Surrogate-model predictions

I-43d Cu15Si4(100) on P63/mmc Hf(10-10) by ML-predicted r²SCAN+rVV10 => work per unit area to separate the interface into two free surfaces 3.9 J/m²
cubic YPo(100)/tetragonal AgYTe$_2$(001) by ML-predicted r²SCAN+rVV10 (remark: this method failed a lab check: work of separation) => work per unit area to separate the interface into two free surfaces 0.4 J/m²
P-62m TaN(10-10) on P4/nmm ZrS(001) by ML-predicted r²SCAN+rVV10 => work per unit area to separate the interface into two free surfaces 2 J/m²
orthorhombic WP$_2$(010)/trigonal Ti$_6$O(10$\bar{1}$0) by ML-predicted r²SCAN+rVV10 => work per unit area to separate the interface into two free surfaces 5.1 J/m²